# Learned estimates of DFT results for known or invented materials (not calculations)

Calculations on Sr3Al5In4Ga4Ir5 [C2] with ML-r²SCAN yield a reflection dip wavelength λ_dip of 525 nm. Calculations on Ag2O3 (silver sesquioxide) [Cmmm] with ML-r²SCAN yield a reflection dip wavelength λ_dip of 581 nm. Calculations on Y4Pt3 [R-3c] with ML-r²SCAN yield a reflection dip wavelength λ_dip of 390 nm. Calculations on Mg6SnZn5 [Cmmm] with ML-r²SCAN yield a reflection dip wavelength λ_dip of 549 nm. Calculations on HfMg3Al5Zn [R-3m] with ML-r²SCAN yield a reflection dip wavelength λ_dip of 552 nm. Calculations on PdSZn3 [P21/m] with ML-r²SCAN yield a reflection dip wavelength λ_dip of 485 nm. With ML-r²SCAN, we obtain for Bi3AuZn2 [C2/c] a reflection dip wavelength λ_dip of 491 nm. Calculations on CaY3Mn [Pm-3m] with ML-r²SCAN yield a reflection dip wavelength λ_dip of 468 nm. With ML-r2SCAN+rVV10, we obtain for Ho8PtTe4S3 [R-3m] a reflection dip wavelength λ_dip of 458 nm. Calculations on AuRh2Se4 [Fd-3m] with ML-r²SCAN yield a reflection dip wavelength λ_dip of 528 nm. With ML-r²SCAN, we obtain for ScZrNb13 [I4mm] a reflection dip wavelength λ_dip of 475 nm. Calculations on RhPtCuPd [F-43m] with ML-r²SCAN yield a reflection dip wavelength λ_dip of 491 nm.